compound & functional & remark & hole barrier from the first layer into the second [eV] \\
\hline
Ba0.5Sr0.5TiO3/KTaO3 on YLuO3(001) & an ML model of a dielectric-dependent hybrid + spin-orbit coupling & this method failed a lab check & 0.36 \\
YScO3/Sr0.5Pb0.5TiO3 interface, strained to SrHfO3 (001) & an ML model of a dielectric-dependent hybrid + spin-orbit coupling & this method failed a lab check & -0.84 \\
LaGa0.75Sc0.25O3/La0.5Y0.5Al0.75Ga0.25O3 interface, strained to AgTaO3 (001) & an ML model of a dielectric-dependent hybrid + spin-orbit coupling & this method failed a lab check & 0.10 \\
BaSnO3/Sr0.5Pb0.5HfO3 on BiLuO3(001) & an ML model of a dielectric-dependent hybrid + spin-orbit coupling & this method failed a lab check & -1.23 \\
NaTaO3/KNb0.25Sb0.75O3 on CaZr0.75Ti0.25O3(001) & an ML model of a dielectric-dependent hybrid + spin-orbit coupling & this method failed a lab check & 0.22 \\
NaSbO3/LaAlO3 interface, strained to K0.5Na0.5NbO3 (001) & an ML model of a dielectric-dependent hybrid + spin-orbit coupling & this method failed a lab check & -0.72 \\
PbTiO3/K0.5Ag0.5TaO3 interface, strained to La0.5Y0.5Al0.25Lu0.75O3 (001) & an ML model of a dielectric-dependent hybrid + spin-orbit coupling & this method failed a lab check & 0.85 \\
β-Al0.75In0.5Ga0.75O3/β-AlGaO3 on β-AlGaO3(010) & an ML model of a dielectric-dependent hybrid + spin-orbit coupling & this method failed a lab check & 0.14 \\